Estimated by a model fitted to DFT

## CuMnAs(001) [P4/nmm]/NaMgF$_3$(010) [Pnma] stack
surrogate r2SCAN+rVV10 results
remark: this method failed a lab check: work of separation
ideal work of separation: 0.7 J/m^2

## CuNbO$_3$(110) [C2/m]/SnF$_4$(001) [I4/mmm] stack
surrogate r2SCAN+rVV10 results
ideal work of separation: 0.4 J/m^2

## SrSn(010) [Cmcm]/Nb$_2$Se$_3$(10$\bar{1}$) [P2$_1$/m] stack
surrogate r2SCAN+rVV10 results
ideal work of separation: 1 J/m^2

## Ru(10$\bar{1}$1) [P6$_3$/mmc]/MoP$_2$(010) [Cmc2$_1$] stack
surrogate r2SCAN+rVV10 results
ideal work of separation: 3.7 J/m^2

## TiC(100) [Fm$\bar{3}$m]/AgInTe$_2$(110) [I$\bar{4}$2d] stack
surrogate r2SCAN+rVV10 results
remark: this method failed a lab check: work of separation
ideal work of separation: 0.8 J/m^2

## Y$_2$BiO$_2$(101) [I4/mmm]/VNi$_3$(101) [I4/mmm] stack
surrogate r2SCAN+rVV10 results
ideal work of separation: 2.5 J/m^2